Machine-learning estimates, not calculations

estimated r²SCAN+rVV10 predicts that I41/amd TbVO4(100) on I-42d AgAlTe2(101) has a work of separation of 0.6 J/m².

estimated r²SCAN+rVV10 gives YNiBi(100) with a NbRu(101) overlayer (remark: this method failed a lab check: work of separation) a work of separation of 2.9 J/m².

estimated r²SCAN+rVV10 predicts that Al(110) with a Nb6C5(11-1) overlayer has a work of separation of 3.2 J/m².

estimated r²SCAN+rVV10 gives YSi(001) with a PtTe(0001) overlayer a work of separation of 1.1 J/m².

estimated r²SCAN+rVV10 predicts that P63/mmc Zr(10-10) on R-3m RbTbSe2(10-11) (remark: this method failed a lab check: work of separation) has a work of separation of 1.4 J/m².

estimated r²SCAN+rVV10 gives Co2MnSi(111) with an YRh2(111) overlayer a work of separation of 3.7 J/m².

estimated r²SCAN+rVV10 gives ThTe(100) with a Nb3B4(001) overlayer a work of separation of 3.7 J/m².

estimated r²SCAN+rVV10 predicts that Cmcm YGe3(010) on Fm-3m CeO2(111) (remark: this method failed a lab check: work of separation) has a work of separation of 2.3 J/m².

estimated r²SCAN+rVV10 gives Ag3PO4(110) with a SrBiO3(10-1) overlayer a work of separation of 1 J/m².

estimated r²SCAN+rVV10 predicts that CdF2(110) with a Cs2ZrCl6(110) overlayer has a work of separation of 0.3 J/m².

estimated r²SCAN+rVV10 predicts that SiC2N4(110) with a NbTe4(100) overlayer (remark: this method failed a lab check: work of separation) has a work of separation of 0.2 J/m².

estimated r²SCAN+rVV10 predicts that Co2MnSi(110) with a Hf(10-11) overlayer has a work of separation of 4.3 J/m².